ML estimates (not simulated directly).

formula & space group & case & theory & remark & result \\
\hline
Tl2CeCu2S4 & C2/m & neutral Ce vacancy, Ce-rich & ML-r²SCAN & - & formation energy 7.22 eV \\
ZnBe2Te3 & Cc & - & ML-r2SCAN+rVV10 & - & mean lattice thermal conductivity with one isotope of each element at 300 K by the Boltzmann equation in r2SCAN 20.5 W/(m K) \\
BiMg3Ag & P21/m & - & ML-r²SCAN & - & predicted band gap 0.00 eV \\
amorphous Zr82K18 oxide & - & - & ML-r2SCAN+rVV10 & a learned potential made the glass & formation energy -3.52 eV/atom \\